Surrogate-model predictions

With surrogate r2SCAN+rVV10, we obtain for cubic TiPtGe(110) on an orthorhombic ZnCl2(010) substrate a work of separation per unit area of 1.39 J/m^2.